{"formula": "tetragonal DyHf9Zr6N7(100) surface", "sg": "P42/mcm, tetragonal", "xc": "ML-r²SCAN", "H adsorption energy (r2SCAN) [eV]": -1.09}
{"formula": "amorphous Si-La-Ca-O-N (cation ratio Si:La:Ca = 60:21:19, N/(N+O) = 0.33)", "xc": "ML-r²SCAN with HSE06's shift", "remark": "a learned potential made the glass; this method failed a lab check", "estimated Tauc gap [eV]": 4.75}
{"formula": "tetragonal TaW2Pd(101) surface", "sg": "P4/mmm, tetragonal", "xc": "ML-r²SCAN", "surface energy [J m-2]": 2.91}
{"formula": "BaxCa1−xTiO3 (x = 0.5)/KNbO3 interface on SrTiO3(001)", "xc": "an ML model of a dielectric-dependent hybrid + SOC", "remark": "this method failed a lab check", "electron barrier from Ba0.5Ca0.5TiO3 into KNbO3 [eV]": -0.66}
{"formula": "InGaAs2", "sg": "R3m", "case": "As vacancy", "xc": "ML-DD-RSH-CAM", "remark": "further charges may be stable", "(+/0) level relative to the valence band maximum [eV]": 0.53}
{"formula": "amorphous Hf89Lu11 oxide", "xc": "ML-r²SCAN+rVV10", "remark": "a learned potential made the glass", "dens. [g/cm³]": 9.50}
{"formula": "tetragonal Zr4TiN4(310) surface", "sg": "I4/m, tetragonal", "xc": "an ML model of the study of adsorption in HSE06 (starting from r²SCAN's structures)", "E_ads of OH (HSE06) [eV]": -1.84}
{"formula": "Fr2RbNbTe4", "sg": "P3", "xc": "ML-r²SCAN+rVV10", "effective mass of electrons [m_e]": 1.68}
{"formula": "amorphous LaNbBaOx (La:Nb:Ba = 41:40:19)", "xc": "ML-r²SCAN with HSE06's shift", "remark": "a learned potential made the glass; this method failed a lab check", "estimated Tauc gap [eV]": 4.81}
{"formula": "monolayer α-In2Se3 (tetrahedral In down) on Os(10-10)", "xc": "ML-r²SCAN+rVV10", "Wad (unrelaxed) [J m-2]": 4.05}
{"formula": "monoclinic V2Ga2S3", "sg": "C2/m, monoclinic", "xc": "ML-r²SCAN+rVV10", "estimated energy gap [eV]": 0.00}
{"formula": "amorphous B67Mg24Al9 oxide", "xc": "ML-r²SCAN+rVV10", "remark": "a learned potential made the glass", "formation energy per atom [eV/atom]": -2.69}